Estimates, from a fitted model

# ML-estimated atomic volume [Å³]; ML-estimated bulk modulus B [GPa]; ML-estimated linear thermal expansion coefficient [10⁻⁶ K⁻¹]; ML-estimated enthalpy of formation [eV/atom]; ML-estimated melting temperature T_m [K]
NiP₂O₉ 14.15, 23.0, 17.8, -1.51, 590
TmH₂C₆BrCl₂ 16.91, 15.6, 22.8, -0.43, 740
EuIn3B4O12 [C2/c] 10.83, 151, 6.1, -2.57, 1700
RbSrGeP₂ [#2] 28.4, 31.7, 17.3, -0.74, 1200
Cs2SrBi2As4O15 17.07, 44.0, 11.9, -1.76, 1300
Y5Ge24 20.0, 76, 13.9, -0.32, 950
KY2NiAs3H4O14 12.02, 72, 13.3, -2.01, 1200
Y₃Al₅ 21.2, 79, 13.6, -0.56, 1600
MoH₁₀C₄S₂Cl₃O 12.94, 10.5, 27.2, -0.32, 410
SiB₁₁H₁₅C₄Cl₆ 12.58, 12.5, 27.5, -0.37, 440
CsB₃H₁₂N₂ [#63] 10.95, 12.1, 33.2, -0.34, 570
Lu₀.₉Eu₀.₁PO₄ 11.75, 164, 5.7, -3.38, 1900
BaRuIrO₆ 14.73, 88, 8.5, -1.49, 1400
HfTl₂BaSe₄ 29.9, 28.8, 13.4, -1.29, 1300
Yb₂GaFe 22.2, 56, 17.8, -0.34, 970
YbMn₂O₄ 11.88, 143, 8.1, -2.62, 1800
K₃Mn₂SbO₆ 14.15, 86, 16.4, -1.95, 1500
Rb3Hf4Ag2F23 15.95, 29.8, 17.8, -3.33, 900
KRe3O4Br2 20.1, 35.5, 17.7, -1.43, 1100
SmTaScKO₆ 13.42, 140, 8.2, -3.41, 2300
Na2Cd3(GeS4)2 24.1, 32.7, 11.4, -0.82, 1100
LuH₁₂Cl₃O₆ 11.08, 24.1, 27.1, -1.34, 540
K₂CNWBrO₄ 19.08, 20.6, 28.6, -1.70, 840
Cs₂Li₂Se₃ 30.1, 18.2, 30.4, -1.22, 890
H₁₀C₄SeS₂Cl₄ 14.09, 9.4, 30.6, -0.21, 330
Ce₉Ga₄ 28.4, 37.7, 12.2, -0.45, 1100
Cu₃Mo₃P₉H₉C₁₈O₁₆ 14.51, 21.9, 17.6, -0.72, 730
YAsRh 18.51, 122, 12.1, -1.20, 1900
Sc₃B₅O₁₂ 9.13, 195, 5.9, -3.23, 1700
AgCs₂Se₄V 33.6, 16.8, 24.7, -0.94, 1000
Ca₁₁Pb₃N₈ 19.19, 66, 15.5, -0.89, 1500
Nd₃Sr₁₃Ga₂ 45.6, 17.3, 22.3, -0.13, 900